Estimates, from a fitted model

# ML-estimated lattice constant c [Å]; ML-estimated formation enthalpy [eV/atom]; ML-estimated modulus of rigidity [GPa]
Li12Mg5Dy5Si6Pd4 (P4/mmm, no. 123) | 5.24 -0.53 39.4
ReMn2Si2 (I4/mmm, no. 139) | 6.77 -0.33 101
K2Pt0.75Pd0.25F6 (P-3m1, no. 164) | 5.17 -2.4 14.1
Bi2YLi3 (P-3m1, no. 164) | 7.04 -0.76 30.9
Nd0.2Tm0.8Si2Ag2 (I4/mmm) | 12.03 -0.41 53
SrMn1.89Cu0.11P2 (I4/mmm, no. 139) | 10.57 -0.9 38.5
BaNi1.81Co0.19As2 (I4/mmm) | 13.36 -0.70 31.2
Cs2AsBr6 (I4_1/amd, no. 141) | 11.47 -1.2 6.1
Pt2DyGe (P6_3/mmc, no. 194) | 8.92 -1.0 56
NiCeNO (P4/nmm, no. 129) | 8.78 -1.9 66
EuGe2Se2 (I4/mmm, no. 139) | 12.52 -1.0 24.4
Si3VAs4 (I-42m, no. 121) | 10.11 -0.20 40.9
CuGaHoSrO5 (P4mm, no. 99) | 8.00 -2.6 68
CuPt2O3 (R-3m) | 9.48 -0.59 46.6
Sr0.08Bi0.92 (R-3m, no. 166) | 12.74 -0.12 12.5
CuMnBa2O3S (P4/nmm, no. 129) | 13.84 -2.2 41.9
Cu4Si4Pb4C4IO28 (I4/m, no. 87) | 7.60 -1.7 26.7
KCdO2 (I-4m2) | 11.81 -1.3 28.6
CoAlNO (P4/nmm, no. 129) | 8.89 -1.6 77
CeCsSeO (R-3m, no. 166) | 19.04 -2.6 20.9
PdAlCl4 (P-42c) | 8.86 -1.4 6.9
Li2BaIrO4 (I-42m) | 7.45 -2.0 37.9
Fe3NdEu2O8 (P4/mmm, no. 123) | 9.85 -2.7 70
Cu10Ge3O16 (R-3m, no. 166) | 9.52 -1.1 44.0
BiYb2O2 (I4/mmm, no. 139) | 13.21 -2.7 29.5
Ba5Nb3.8Ta0.2O15 (P-3c1) | 17.07 -3.2 59
BeKAs (P4/nmm, no. 129) | 8.27 -0.50 27.9
NdLiTe2 (R-3m, no. 166) | 19.32 -1.5 19.8
Hf6Pt3.44Al3.56 (R-3m) | 8.44 -0.9 54
ScB2C2 (P4/mbm, no. 127) | 3.309 -0.53 109
Li0.2La0.8TiO3 (R-3c, no. 167) | 17.22 -3.5 77
Sr3CaMo2O9 (P63/mmc) | 11.80 -2.8 52